Task: estimate the ML-DFT-r2SCAN result for amorphous Co55Si29Ti16 oxide (remark: a learned potential made the glass).
Answer: predicted gap with tail states 2.8 eV

Task: estimate the ML-DFT-HSE06 result for non-crystalline Ge36Sb10Te54 (remark: a learned potential made the glass).
Answer: predicted gap without tail states 1.2 eV

Q: What does ML-DFT-HSE06 give for non-crystalline Si0.65Ta0.35OxNy (N/(N+O) = 0.12) (remark: a learned potential made the glass)?
A: The predicted gap with tail states is 3.9 eV.

Q: What does ML-r2SCAN+D3 give for non-crystalline As20Ge35S21Si12Te12 (remark: a learned potential made the glass)?
A: The predicted gap without tail states is 1.3 eV.